Predictions of a model fitted to DFT for real and hypothetical materials (not simulated directly)

ML-r²SCAN run on intermetallic FeAgZn2 (space group P4/mmm, #123) finished: lowest plasma frequency = 4.6 eV
ML-r²SCAN run on BaRhAs2 (space group Cmcm) finished: lowest plasma frequency = 2.3 eV
ML-r²SCAN run on Th3Zr3Cu3As3Se3O (space group P1) finished: lowest plasma frequency = 1.2 eV
ML-r²SCAN run on SrAg4Zn (space group Cmmm) finished: lowest plasma frequency = 5.4 eV
ML-r²SCAN+rVV10 run on La8SiSe4S3 (space group R-3m, #166) finished: lowest plasma frequency = 3.1 eV
ML-r²SCAN run on intermetallic CrPd4Ir3 (space group Immm, #71) finished: lowest plasma frequency = 3.6 eV
ML-r²SCAN run on HfPtSi (hafnium platinum silicide) (space group P-62c, #190) finished: lowest plasma frequency = 1.2 eV
ML-r²SCAN run on intermetallic ZrCo9Sn2 (space group P4/mmm, #123) finished: lowest plasma frequency = 2.7 eV
ML-r²SCAN run on InTiTa3HfP2 (space group R3m, #160) finished: lowest plasma frequency = 1.9 eV
ML-r²SCAN run on Zr12As4C3O2 (space group R-3m, #166) finished: lowest plasma frequency = 2.0 eV
ML-r²SCAN+rVV10 run on intermetallic Mg3GaBi2 (space group C2/m, #12) finished: lowest plasma frequency = 3.0 eV
ML-r²SCAN run on intermetallic Ta3VW4 (space group P4/mmm, #123) finished: lowest plasma frequency = 6.7 eV